Estimated by a model fitted to DFT

| formula | method | remark | work of separation [J/m²] |
|---|---|---|---|
| Fm-3m Cu(111) on F-43m LiAlSi(110) | ML-predicted r2SCAN+rVV10 | this method failed a lab check: work of separation | 2.31 |
| ScAlO₃ (110) on a BaMg₂Sb₂ (101̄1) substrate | ML-predicted r2SCAN+rVV10 | - | 1.12 |
| Pm-3m YbIn(111) on Pm-3m TiIr3(100) | ML-predicted r2SCAN+rVV10 | - | 3.54 |
| P6/mmm TiB2(0001) on P63/mmc Cr2AlC(0001) | ML-predicted r2SCAN+rVV10 | - | 5.94 |
| In (001) on a WSe₂ (0001) substrate | ML-predicted r2SCAN+rVV10 | this method failed a lab check: work of separation | 0.38 |
| Li₃PO₄ (110)/Ta (110) interface | ML-predicted r2SCAN+rVV10 | this method failed a lab check: a work of adhesion's change between two substrates | 0.84 |
| Pm-3m LuMg(100) on P63/mcm Hf5Ge3(10-10) | ML-predicted r2SCAN+rVV10 | - | 3.12 |
| P42/mnm MgSb2O6(100) on P-31m CdAs2O6(10-12) | ML-predicted r2SCAN+rVV10 | - | 1.1 |
| Al (110) on a Ba₂Nb₅O₉ (001) substrate | ML-predicted r2SCAN+rVV10 | - | 1.12 |
| P6/mmm YSi2(10-11) on P63/mmc Hf(0001) | ML-predicted r2SCAN+rVV10 | - | 3.27 |
| NbSe₂ (0001) on a LiPb (101̄1) substrate | ML-predicted r2SCAN+rVV10 | - | 1.52 |
| tetragonal zirconia-type ZrO₂ (001)/Au (001) interface | ML-predicted r2SCAN+rVV10 | this method failed a lab check: a work of adhesion's change between two substrates | 0.64 |
| RuAl (100) on a Ta₄N₅ (100) substrate | ML-predicted r2SCAN+rVV10 | - | 4.69 |
| BiOCl (001)/Ir (001) interface | ML-predicted r2SCAN+rVV10 | this method failed a lab check: a work of adhesion's change between two substrates | 0.63 |
| I4/m Nb4N5(001) on P-3m1 Ni2In3(01-11) | ML-predicted r2SCAN+rVV10 | - | 1.89 |
| Y-terminated YB₂ (112̄1)/Sr (001) interface | ML-predicted r2SCAN+rVV10 | this method has passed no lab check, and failed one on pairs that react | 1.05 |
| SrTiO₃ (110) on a Li₃Sb (110) substrate | ML-predicted r2SCAN+rVV10 | - | 1.26 |
| Li₂ZrF₆ (101̄1) on a RbLaO₂ (0001) substrate | ML-predicted r2SCAN+rVV10 | - | 0.2 |
| Ir (100) on a TaN (112̄0) (P6̄m2) substrate | ML-predicted r2SCAN+rVV10 | - | 4.78 |
| P42/mnm CoGa3(001) on Pnnm CuSe2(101) | ML-predicted r2SCAN+rVV10 | - | 2.14 |
| CaI₂ (0001) on a ZnSe (111)B substrate | ML-predicted r2SCAN+rVV10 | - | 0.22 |
| cubic HfO₂ (111) on a K₃Bi (101̄0) substrate | ML-predicted r2SCAN+rVV10 | - | 0.5 |
| Mo₂B (001) on an Ac (100) substrate | ML-predicted r2SCAN+rVV10 | - | 2.93 |
| I4/mcm Mo2B(001) on P63/mmc PtSn(10-10) | ML-predicted r2SCAN+rVV10 | - | 2.97 |
| V₅Si₃ (101) on an InI (001) substrate | ML-predicted r2SCAN+rVV10 | this method failed a lab check: work of separation | 1.39 |
| C2/c Ta6S(100) on Fm-3m HfO2(110) | ML-predicted r2SCAN+rVV10 | this method failed a lab check: work of separation | 2.01 |
| Ti₂AlN (0001) on a SiO₂ (001) (P4₁2₁2) substrate | ML-predicted r2SCAN+rVV10 | this method failed a lab check: work of separation | 3.13 |
| KN₃ (112) on a Sn₂S₃ (001) substrate | ML-predicted r2SCAN+rVV10 | - | 0.28 |
| BaO-terminated BaZrO₃ (001)/Cu (001) interface | ML-predicted r2SCAN+rVV10 | this method failed a lab check: a work of adhesion's change between two substrates | 0.81 |
| Au (111) on a Tb₂O₂Te (101) substrate | ML-predicted r2SCAN+rVV10 | this method failed a lab check: work of separation | 1.11 |
| TiSe₂ (0001) on a LaNi₂ (111) substrate | ML-predicted r2SCAN+rVV10 | - | 1.74 |
| MoSi₂ (001) on a Zr₃GeO₈ (001) substrate | ML-predicted r2SCAN+rVV10 | this method failed a lab check: work of separation | 2.21 |